Estimates, from a fitted model

For each compound: ML-estimated band gap [eV]; ML-estimated Young's modulus E [GPa]; ML-estimated thermal conductivity λ [W m⁻¹ K⁻¹]; ML-estimated volume modulus [GPa]
LiNaO$_{10}$Pr$_{2}$Ti$_{3}$ | 3.44 180 1.6 132
CsCuGd$_{2}$Se$_{4}$ | 1.63 60 1.0 45.1
CaPrCrO3.4Se0.6 (Cmce) | 2.26 160 2.3 116
Sc0.79In0.21NO0.052 | 2.02 330 7.3 200
Ge$_{2}$MgSc$_{4}$Se$_{6}$ | 1.07 90 2.2 66
orthorhombic Gd3PrS6 (Cmc21) | 2.23 90 1.2 78
Cd$_{3.85}$Mn$_{0.15}$As$_{2}$Br$_{3}$ | 1.92 34 0.9 32.9
AlCsSe$_{8}$Sn$_{3}$ | 1.86 31 0.47 21.6
Ba3Cl2Ga2O5 | 4.58 77 1.9 67
FeScTe$_{3}$ | 0.24 57 1.5 38.8
V0.8P0.2O2 | 1.25 130 2.6 108
AsSeBr | 2.02 25 1.3 17.0
GdGeKSe$_{3}$ | 1.98 40 0.9 28.6
N$_{3}$SmV | 1.33 190 6.0 150
HfS$_{1.5}$Te$_{0.5}$ | 1.04 57 3.6 37.1
Ba$_{2}$LiNb$_{3}$O$_{10}$ | 3.41 160 1.5 107
Ca3Ta2ZnO9 | 4.54 180 2.0 150
Cd$_{3.94}$Ba$_{0.06}$TeSe$_{3}$ | 1.57 41 2.3 49.4
BrHgPdSe | 1.73 30 1.4 29.4
Nb$_{0.38}$Ti$_{0.62}$S$_{2}$ | 0.46 69 4.6 50
K$_{2}$Sn$_{0.8}$Si$_{0.2}$As$_{2}$S$_{6}$ | 1.95 28 0.9 20.5
Sr4LiAlC3N7 | 3.60 80 2.0 68
BrCl$_{4}$GaIn$_{2}$Se$_{2}$ | 2.68 24 0.76 18.7
GeLi$_{2}$S$_{6}$Sc$_{2}$ | 2.63 67 2.0 46.5